crystal	functional	remark	W$_{adh}$ (upper limit 2 × metal surface energy) [J/m2]
Cu (111) coating on ZrSi (210) (FeB type)	ML-r2SCAN+rVV10	this method failed a lab check	2.90
K (110) coating on N-ended TaN (10$\bar{1}$2) (tungsten carbide structure)	ML-r2SCAN+rVV10	this method failed a lab check	0.269
Ba(110) on YVO4(100) (zircon structure)	ML-r2SCAN+rVV10	this method failed a lab check	0.77
Pb(111) on Ca-ended CaSnO3(010) (orthorhombic perovskite structure)	ML-r2SCAN+rVV10	this method failed a lab check	0.55
AgMg (110) coating on WSi$_2$ (101) (molybdenum disilicide type)	ML-r2SCAN+rVV10	this method failed a lab check	2.22
Hf (0001) coating on B-ended ReB$_2$ (0001) (rhenium diboride type)	ML-r2SCAN+rVV10	this method failed a lab check	4.58
Ta(110) on NiGe(011) (MnP structure)	ML-r2SCAN+rVV10	this method failed a lab check	3.63
Os(0001) on CoSi(110) (FeSi structure)	ML-r2SCAN+rVV10	this method failed a lab check	4.18
Hf (0001) coating on HfC (110) (rock salt type)	ML-r2SCAN+rVV10	this method failed a lab check	4.36
Fe(110) on Pd2Si(11−21) (Fe2P structure)	ML-r2SCAN+rVV10	this method failed a lab check	3.81
Pt$_3$Sn (111) coating on ZrO$_2$ ($\bar{1}$11) (baddeleyite structure)	ML-r2SCAN+rVV10	this method failed a lab check	1.01
Sr (001) coating on V$_2$C (110) (ζ-Fe2N type)	ML-r2SCAN+rVV10	this method failed a lab check	0.84
Bi(0001) on B-ended Mo2B(001) (CuAl2 structure)	ML-r2SCAN+rVV10	this method failed a lab check	0.62
Cd (0001) coating on Y$_2$Si$_2$O$_7$ (111) (thortveitite type)	ML-r2SCAN+rVV10	this method failed a lab check	0.486
Mg (0001) coating on TaN-ended Ta$_2$N (11$\bar{2}$1) (ε-Fe2N type)	ML-r2SCAN+rVV10	this method failed a lab check	1.31
Pb (001) coating on Zr-ended ZrB$_2$ (0001) (aluminium diboride type)	ML-r2SCAN+rVV10	this method failed a lab check	0.93